- (11-21)-oriented NbC2 surface (P6_222, no. 180): ML-RPBE adsorption energy of N by RPBE -0.6 eV
- (100)-oriented Y5CrSb2 surface (I4/mcm, no. 140): ML-RPBE adsorption energy of N by RPBE -2.2 eV
- (10-10)-oriented UIrGa surface (P-62m, no. 189): an ML model of the study of adsorption in HSE06+D4 (starting from r2SCAN's structures) adsorption energy of CO by HSE06+D4 -2.0 eV
- (11-1)-oriented RhK2O4 surface (P2_1, no. 4): ML-RPBE adsorption energy of C by RPBE 3.3 eV
- AlCo3 (I4/mmm), (112) surface: ML-RPBE adsorption energy of N by RPBE -0.3 eV
- (116)-oriented TcCo2Zn surface (I4/mmm, no. 139): ML-RPBE adsorption energy of H by RPBE -0.6 eV
- (001)-oriented Y3Ga4Si4 surface (Immm, no. 71): an ML model of the study of adsorption in HSE06+D4 (starting from r2SCAN's structures) adsorption energy of H by HSE06+D4 -0.2 eV
- (01-18)-oriented NbZrSe2 surface (R-3m, no. 166): an ML model of the study of adsorption in HSE06+D4 (starting from r2SCAN's structures) adsorption energy of H by HSE06+D4 -0.4 eV
- (1110)-oriented CuZn4S5 surface (P-4m2, no. 115): ML-DFT-r2SCAN adsorption energy of OOH by r2SCAN 4.0 eV
- LiC12 (P6/mmm), (10-11) surface: an ML model of the study of adsorption in HSE06+D4 (starting from r2SCAN's structures) adsorption energy of O by HSE06+D4 -0.7 eV
- (110)-oriented Mg2ZrPd9 surface (P4/mmm, no. 123): ML-DFT-r2SCAN adsorption energy of NH2 by r2SCAN -0.6 eV
- (0001)-oriented CdBe3S4 surface (R3m, no. 160): ML-RPBE adsorption energy of C by RPBE 4.6 eV
- (11-21)-oriented CoGeRh surface (P-62m, no. 189): ML-RPBE adsorption energy of N by RPBE 0.0 eV
- (010)-oriented In15RhTe15 surface (Pc, no. 7): ML-DFT-r2SCAN adsorption energy of O by r2SCAN 0.9 eV
- MnRu2La4 (R-3m), (0001) surface: an ML model of the study of adsorption in HSE06 (starting from r2SCAN's structures) adsorption energy of H by HSE06 -0.7 eV
- (110)-oriented Fe6SiB2 surface (Immm, no. 71): an ML model of the study of adsorption in HSE06+D4 (starting from r2SCAN's structures) adsorption energy of Cl by HSE06+D4 -1.6 eV
- (111)-oriented Hf2TiP surface (P2_1/m, no. 11): an ML model of the study of adsorption in HSE06 (starting from r2SCAN's structures) adsorption energy of H by HSE06 -1.5 eV
- (100)-oriented HfZrPdZn surface (P4mm, no. 99): ML-DFT-r2SCAN adsorption energy of CO by r2SCAN -3.1 eV
- NbMoB3 (Cmcm), (131) surface: ML-DFT-r2SCAN adsorption energy of CH3 by r2SCAN 0.2 eV
- (101)-oriented NiIrGe2 surface (Pmn2_1, no. 31): ML-RPBE adsorption energy of H by RPBE -0.3 eV
- (11-22)-oriented TbTh7B4 surface (P-6m2, no. 187): an ML model of the study of adsorption in HSE06+D4 (starting from r2SCAN's structures) adsorption energy of O by HSE06+D4 -3.4 eV
- (111)-oriented Ta2Rh21Ge6 surface (Fm-3m, no. 225): ML-DFT-r2SCAN adsorption energy of H2O by r2SCAN -0.7 eV
- (105)-oriented MoP2 surface (I4/mmm, no. 139): ML-DFT-r2SCAN adsorption energy of F by r2SCAN -0.7 eV
- CaRhGe (Pnma), (210) surface: an ML model of the study of adsorption in HSE06+D4 (starting from r2SCAN+rVV10's structures) adsorption energy of CO by HSE06+D4 -2.0 eV
- La3FeC4 (Immm), (001) surface: ML-RPBE adsorption energy of N by RPBE -1.0 eV
- Sr6Pd2Ga (Fmmm), (012) surface: ML-DFT-r2SCAN adsorption energy of O by r2SCAN -2.6 eV
- (110)-oriented NbFeBeAl surface (F-43m, no. 216): an ML model of the study of adsorption in HSE06+D4 (starting from r2SCAN's structures) adsorption energy of H by HSE06+D4 -1.1 eV
- (010)-oriented MnCoB2 surface (Pmc2_1, no. 26): ML-DFT-r2SCAN adsorption energy of H by r2SCAN -0.3 eV
- (110)-oriented Na5IrO6 surface (C2/m, no. 12): ML-RPBE adsorption energy of O by RPBE 2.4 eV
- (100)-oriented FeZn3 surface (Pmmn, no. 59): ML-RPBE adsorption energy of H by RPBE -0.2 eV
- (10-12)-oriented Ni2Co3Sc surface (P-3m1, no. 164): ML-DFT-r2SCAN adsorption energy of H by r2SCAN -0.8 eV
- La2RhCo (P63/mmc), (20-21) surface: ML-RPBE adsorption energy of N by RPBE -1.1 eV